Output of a DFT surrogate for possibly hypothetical materials.

ML-r2SCAN+rVV10 and r2SCAN run on La3AlS6 (Cmc21) finished: polaron binding energy for holes = 91 meV
ML-r2SCAN+rVV10 and r2SCAN run on tetragonal AgAlGeSe4 (I-4) finished: polaron binding energy for holes = 23.7 meV
ML-DFT-r2SCAN run on Zn3TeO6 (R3) finished: polaron binding energy for holes = 278 meV
ML-DFT-r2SCAN run on LaAl4C3N (C2/m) finished: polaron binding energy for holes = 70 meV
ML-DFT-r2SCAN run on monoclinic GeP (C2/m) finished: polaron binding energy for holes = 3.9 meV
ML-DFT-r2SCAN run on triclinic TmWO4I (P-1) finished: polaron binding energy for holes = 158 meV
ML-r2SCAN+rVV10 and r2SCAN run on tetragonal Na2MgGeTe4 (I-42m) finished: polaron binding energy for holes = 26.0 meV
ML-DFT-r2SCAN run on monoclinic K2SrP2O7 (P2_1/c) finished: polaron binding energy for holes = 401 meV
ML-DFT-r2SCAN run on tetragonal BaAu2S4 (I4_1/a) finished: polaron binding energy for holes = 21.1 meV
ML-r2SCAN+rVV10 and r2SCAN run on triclinic C30H40S2 (P-1) finished: polaron binding energy for holes = 83 meV
ML-DFT-r2SCAN run on trigonal ScInTeO6 (P-31c) finished: polaron binding energy for holes = 343 meV
ML-r2SCAN+rVV10 and r2SCAN run on monoclinic SrAgBiTe3 (P2_1/m) finished: polaron binding energy for holes = 30 meV
ML-DFT-r2SCAN run on monoclinic Sc4N2Te3 (C2/m) finished: polaron binding energy for holes = 31 meV
ML-r2SCAN+rVV10 and r2SCAN run on rhombohedral Sb2Te2S (R3m) finished: polaron binding energy for holes = 9.5 meV
ML-DFT-r2SCAN run on tetragonal AgCa2LuO4 (I-42m) finished: polaron binding energy for holes = 280 meV
ML-DFT-r2SCAN run on orthorhombic Ba2Al2O5 (Fmmm) finished: polaron binding energy for holes = 288 meV